Q: What does ML-HSE06+SOC give for In0.6875Al0.3125As/Si on Ge(001) (remark: this method failed a lab check)?
A: The VBM of the first layer relative to the second layer is 0.1 eV.

Q: What does ML-HSE06+SOC give for the gallium antimonide–In0.625Ga0.375As0.5625Sb0.4375 heterointerface grown on InAs(110) (remark: this method failed a lab check)?
A: The VBM of the first layer relative to the second layer is 0.3 eV.

Task: estimate the ML-HSE06+SOC result for the zinc oxide–MgxZn1−xO (x = 0.0625) heterointerface grown on Al0.4375Ga0.5625N(0001) (remark: this method failed a lab check).
Answer: VBM of the first layer relative to the second layer 0.0 eV

Task: estimate the ML-HSE06+SOC result for the In0.8125Al0.1875As0.25P0.75–ZnxMg1−xSe (x = 0.375) heterointerface grown on InP(110) (remark: this method failed a lab check).
Answer: VBM of the first layer relative to the second layer 1.1 eV

Q: What does ML-HSE06+SOC give for Ge0.96875Sn0.03125/AlAs0.8125Sb0.1875 on Si0.75Ge0.25(001) (remark: this method failed a lab check)?
A: The VBM of the first layer relative to the second layer is 0.9 eV.

Q: What does ML-HSE06+SOC give for the MgS1−xSex (x = 0.5)–Zn0.6875Hg0.3125S0.4375Te0.5625 heterointerface grown on GaAs(001) (remark: this method failed a lab check)?
A: The VBM of the first layer relative to the second layer is -1.9 eV.

Task: estimate the ML-HSE06+SOC result for Al0.1875Ga0.8125As/Al0.875Ga0.125As0.875P0.125 on GaAs(110) (remark: this method failed a lab check).
Answer: VBM of the first layer relative to the second layer 0.5 eV

Q: What does ML-HSE06+SOC give for the AlAs1−xSbx (x = 0.6875)–In0.5Al0.5As0.75Sb0.25 heterointerface grown on AlAs0.125Sb0.875(001) (remark: this method failed a lab check)?
A: The VBM of the first layer relative to the second layer is 0.0 eV.

Q: What does ML-HSE06+SOC give for the gallium arsenide–AlAs1−xPx (x = 0.125) heterointerface grown on Ge(110) (remark: this method failed a lab check)?
A: The VBM of the first layer relative to the second layer is 0.6 eV.

Q: What does ML-HSE06+SOC give for Hg0.0625Cd0.5Mg0.4375S0.125Se0.75Te0.125/GaSb on InP(001) (remark: this method failed a lab check)?
A: The VBM of the first layer relative to the second layer is -1.7 eV.

Q: What does ML-HSE06+SOC give for the MgS1−xSex (x = 0.6875)–AlAs1−xSbx (x = 0.0625) heterointerface grown on Ge(110) (remark: this method failed a lab check)?
A: The VBM of the first layer relative to the second layer is -1.8 eV.

Q: What does ML-HSE06+SOC give for the In0.0625Al0.6875Ga0.25As0.75Sb0.25–In0.75Al0.25As0.625P0.375 heterointerface grown on InP(001) (remark: this method failed a lab check)?
A: The VBM of the first layer relative to the second layer is 0.2 eV.

Task: estimate the ML-HSE06+SOC result for In0.1875Al0.25Ga0.5625As0.3125Sb0.6875/AlAs0.375Sb0.625 on In0.75Al0.25As(001) (remark: this method failed a lab check).
Answer: VBM of the first layer relative to the second layer 0.4 eV

Task: estimate the ML-HSE06+SOC result for the InxGa1−xAs (x = 0.375)–In0.9375Al0.0625As0.6875P0.3125 heterointerface grown on InAs(110) (remark: this method failed a lab check).
Answer: VBM of the first layer relative to the second layer 0.3 eV

Q: What does ML-HSE06+SOC give for the ZnxCd1−xSe (x = 0.25)–CdxMg1−xTe (x = 0.125) heterointerface grown on CdTe(001) (remark: this method failed a lab check)?
A: The VBM of the first layer relative to the second layer is 0.2 eV.

Task: estimate the ML-HSE06+SOC result for Al0.875In0.125As/Al0.1875Ga0.8125As0.8125P0.1875 on InP(001) (remark: this method failed a lab check).
Answer: VBM of the first layer relative to the second layer -0.4 eV